# ML estimates for real and hypothetical materials

palladium(IV) oxide (Fm-3m)
functional: ML-r²SCAN
estimated gap slope with log volume: -1.44 eV

HgVMo2O8 (P-3m1)
functional: ML-r2SCAN+U
estimated gap slope with log volume: 2.72 eV

BaCdMg3Te5 (C2/c)
functional: ML-r2SCAN+rVV10
estimated gap slope with log volume: 1.13 eV

GdAl3C3 (P63/mmc)
functional: ML-r²SCAN
estimated gap slope with log volume: 1.97 eV